Calculated results with some random noise added

According to approximate HSE06, Hf at a Ga site paired with Zr substituting for Ga in monoclinic Ga2O3 has a neutral-state association energy of 0 eV.
According to approximate HSE06, the F vacancy beside Na substituting for Ca in fluorite CaF2 has a binding energy (attraction positive) for Na_Ca(-1) + v_F(+1) → Na_Ca–v_F(0) of 0.37 eV.
At the approximate HSE06 level, a complex of In on the Hf site and Mg substituting for Hf in monoclinic HfO2 (remark: the host may rearrange around In_Hf–Mg_Hf(+2); the host may rearrange around In_Hf–Mg_Hf(+1)) shows a +2/+1 charge-state transition energy above the VBM of 0.42 eV.
According to approximate HSE06, a Si atom occupying an Y site in bixbyite Y2O3 has a +1/-1 level below the conduction band minimum of 0.85 eV.
According to approximate HSE06, O on C's site in diamond (C) has a transition level above valence band (+2/+1) of 0.07 eV.
According to approximate HSE06, Al substituting for Sn immediately neighbouring Al on the Sn sublattice in cassiterite (SnO2) has a -1/-2 thermodynamic level (from VBM) of 1.75 eV.
At the approximate HSE06 level, O substituting for As paired with the As vacancy in zinc-blende AlAs (remark: the host may rearrange around O_As–v_As(0); O_As–v_As can rearrange into a lower defect) shows a binding energy of the pair in charge state 0 of 1.14 eV.
According to approximate HSE06, a missing zinc atom beside aluminum replacing a zinc atom in InGaZnO4 (P2/m) (an ordered alloy) (remark: the host may rearrange around Al_Zn–v_Zn(+2); a lower state of Al_Zn–v_Zn(+2) may be missing; the host may rearrange around v_Zn(+1); a lower state of v_Zn(+1) may be missing) has a binding energy of the complex formed via Al_Zn(+1) + v_Zn(+1) → Al_Zn–v_Zn(+2) of -0.11 eV.
At the approximate HSE06 level, the La_Zr substitutional defect with Al on the Hf sublattice as its nearest neighbour in HfZrO4 (Pc) (an ordered alloy) (remark: Al_Hf–La_Zr(0) can rearrange into a lower defect; the host may rearrange around Al_Hf–La_Zr(0); Al_Hf–La_Zr can rearrange into a lower defect) shows a binding energy (positive if they attract) (between neutral defects) of 1.62 eV.
According to approximate HSE06, the Si-on-Ga substitution as a nearest neighbour of a single Ga vacancy in ZB GaAs (remark: v_Ga can rearrange into a lower defect) has a binding energy (attraction positive) for Si_Ga(+1) + v_Ga(-1) → Si_Ga–v_Ga(0) of 0.38 eV.
At the approximate HSE06 level, Si migration by the vacancy mechanism in CdTe (F-43m) (zinc-blende, on Cd's site, paired with a vacancy of Cd, charge 0) shows a diffusion barrier (in all three dimensions) of 1.3 eV.
At the approximate HSE06 level, Ga on Si's site next to interstitial C in diamond cubic Si shows a charge-conserving binding energy for Ga_Si(-1) + C_i(+1) → Ga_Si–C_i(0) of 0.84 eV.